Neural-network predictions for materials that may not exist (not simulated directly):

We ran ML-r2SCAN with HSE06's shift on glassy Ga₀.₈₉Zn₀.₁₁OxNy (N/(N+O) = 0.39) (remark: a learned potential made the glass; this method failed a lab check) and found that its estimated Tauc band gap is 2.66 eV.
We ran ML-r2SCAN with HSE06 band edges on the Nb₃In–β-Ga₂O₃(010) interface (remark: this method failed a lab check) and found that its n-type Schottky barrier is 0.36 eV.
We ran ML-r2SCAN on the Y₂Au–Si(100) interface and found that its interfacial energy γ is -0.32 J m⁻².
We ran ML-r2SCAN on a Mo₃Ta electrode on amorphous Al₂O₃ (remark: a learned potential made the glass; this method failed a lab check) and found that its effective workfunction Φ_eff is 3.95 eV.
When vacancy-mediated Be self-diffusion in BeS in F4̄3m (ion charge: 2, path: the easiest) is calculated with ML-HSE06 on a learned potential's paths, the migration barrier Em is 1.66 eV.
When a (101̄1)-oriented Ga₃Pd₄Si surface in R3 is calculated with ML-r2SCAN, the E_surf is 1.19 J m⁻².
We ran ML-HSEsol on Cd2TeBr2 in C2/m (remark: without LO-TO splitting) and found that its highest optical phonon frequency at Γ is 180 cm-1.
We ran ML-HSE06 on AgGaTe₂O₈ in C2/m and found that its optical permittivity ε_opt is 3.72.
When HfCuF₆ in I4/mmm is calculated with ML-r2SCAN+U, the E_form is -3.22 eV atom⁻¹.
When amorphous Sr77In23 oxide is calculated with ML-r2SCAN+rVV10 (remark: a learned potential made the glass), the elastic modulus (E) is 58 GPa.
We ran ML-r2SCAN+rVV10 on glassy Si₀.₉₆Al₀.₀₄OxNy (N/(N+O) = 0.81) (remark: a learned potential made the glass) and found that its density (d) is 2.96 g/cm^3.
When Pt₃VY₈ in Fm3̄m is calculated with ML-r2SCAN+rVV10, the incompressibility is 69 GPa.